These calculated values have been blurred a little, so none is exact

When N on O's site next to Sr on Hf's site in monoclinic HfO2 [P21/c] is calculated with approximate HSE (remark: the host may rearrange around N_O–Sr_Hf(+4); N_O–Sr_Hf(+4) may not be converged), the charge-state transition level (+3/+4) referenced to the VBM is 0.41 eV.
We ran approximate HSE on a Li-on-Al substitution neighboring a Li-on-Al substitution in AlN (remark: Li_Al–Li_Al(-4) may not be converged; Li_Al–Li_Al can rearrange into a lower defect) and found that its charge-state transition level (-4/-3) referenced to the VBM is 3.21 eV.
When a C vacancy defect neighboring a B-on-C substitution in β-SiC is calculated with approximate HSE, the charge-state transition level (-1/0) referenced to the VBM is 1.66 eV.
When Mg on Zr's site next to Mg on Zr's site in monoclinic ZrO2 [P21/c] is calculated with approximate HSE, the charge-state transition level (-4/-2) referenced to the VBM is 1.62 eV.
We ran approximate HSE on a Ga-on-Al substitution neighboring a C-on-O substitution in α-Al$_2$O$_3$ [No. 167] (remark: C_O–Ga_Al(+4) may not be converged) and found that its charge-state transition level (+3/+4) referenced to the VBM is 1.51 eV.